{"formula": "a-S-Sb-Ge-As (26 at.% Sb, 14 at.% Ge and 10 at.% As, balance S)", "xc": "ML-r2SCAN with HSE06's shift", "remark": "a learned potential made the glass; this method failed a lab check", "estimated Tauc-plot optical bandgap [eV]": 1.30}
{"formula": "amorphous tantalum boron germanium calcium oxide (Ta₀.₆₈B₀.₁₆Ge₀.₁Ca₀.₀₆O₂.₂)", "xc": "ML-r2SCAN with HSE06's shift", "remark": "a learned potential made the glass; this method failed a lab check", "estimated Tauc-plot optical bandgap [eV]": 4.80}
{"formula": "amorphous (SrO)0.611(HfO2)0.352(Y2O3)0.036", "xc": "ML-r2SCAN with HSE06's shift", "remark": "a learned potential made the glass; this method failed a lab check", "estimated Tauc-plot optical bandgap [eV]": 4.94}
{"formula": "amorphous Ag31S69", "xc": "ML-r2SCAN with HSE06's shift", "remark": "a learned potential made the glass; this method failed a lab check", "estimated Tauc-plot optical bandgap [eV]": 1.16}
{"formula": "amorphous Cr60Si37Mg3 oxide", "xc": "ML-r2SCAN with HSE06's shift", "remark": "a learned potential made the glass; this method failed a lab check", "estimated Tauc-plot optical bandgap [eV]": 3.98}
{"formula": "amorphous B41Al38N18Si3 oxynitride with 70% N", "xc": "ML-r2SCAN with HSE06's shift", "remark": "a learned potential made the glass; this method failed a lab check", "estimated Tauc-plot optical bandgap [eV]": 4.32}
{"formula": "amorphous tantalum zirconium aluminum silicon oxide (Ta₀.₆₂Zr₀.₁₈Al₀.₁₅Si₀.₀₅O₂.₂₃₅)", "xc": "ML-r2SCAN with HSE06's shift", "remark": "a learned potential made the glass; this method failed a lab check", "estimated Tauc-plot optical bandgap [eV]": 4.81}
{"formula": "amorphous Nb81Te12Ti7 oxide", "xc": "ML-r2SCAN with HSE06's shift", "remark": "a learned potential made the glass; this method failed a lab check", "estimated Tauc-plot optical bandgap [eV]": 3.97}
{"formula": "amorphous hafnium barium titanium oxide (Hf₀.₇₉Ba₀.₁₂Ti₀.₀₉O₁.₈₈)", "xc": "ML-r2SCAN with HSE06's shift", "remark": "a learned potential made the glass; this method failed a lab check", "estimated Tauc-plot optical bandgap [eV]": 4.58}
{"formula": "amorphous In23Se77", "xc": "ML-r2SCAN with HSE06's shift", "remark": "a learned potential made the glass; this method failed a lab check", "estimated Tauc-plot optical bandgap [eV]": 1.28}
{"formula": "a-Se-In-Te-As (26 at.% In, 19 at.% Te and 14 at.% As, balance Se)", "xc": "ML-r2SCAN with HSE06's shift", "remark": "a learned potential made the glass; this method failed a lab check", "estimated Tauc-plot optical bandgap [eV]": 1.09}
{"formula": "amorphous Hf47Ge30Si23 oxide", "xc": "ML-r2SCAN with HSE06's shift", "remark": "a learned potential made the glass; this method failed a lab check", "estimated Tauc-plot optical bandgap [eV]": 5.50}
{"formula": "amorphous bismuth tantalum oxide (Bi₀.₅₈Ta₀.₄₂O₁.₉₂)", "xc": "ML-r2SCAN with HSE06's shift", "remark": "a learned potential made the glass; this method failed a lab check", "estimated Tauc-plot optical bandgap [eV]": 3.84}
{"formula": "amorphous Hf74Ta17Ge9 oxide", "xc": "ML-r2SCAN with HSE06's shift", "remark": "a learned potential made the glass; this method failed a lab check", "estimated Tauc-plot optical bandgap [eV]": 5.05}
{"formula": "amorphous Ge42Sn33Se20Te5", "xc": "ML-r2SCAN with HSE06's shift", "remark": "a learned potential made the glass; this method failed a lab check", "estimated Tauc-plot optical bandgap [eV]": 0.27}
{"formula": "a-SiBON (27.3 at.% Si, 10.1 at.% B, 48.2 at.% O and 14.4 at.% N)", "xc": "ML-r2SCAN with HSE06's shift", "remark": "a learned potential made the glass; this method failed a lab check", "estimated Tauc-plot optical bandgap [eV]": 5.69}